Machine-learning estimates, not calculations

monoclinic CoGe(100) grown on rhombohedral InBO3(10-14) / surrogate r2SCAN+rVV10 (remark: this method failed a lab check: work of separation) / work of separation: 0.9 J/m²
cubic ScRh3(110) grown on trigonal CaI2(0001) / surrogate r2SCAN+rVV10 (remark: this method failed a lab check: work of separation) / work of separation: 0.7 J/m²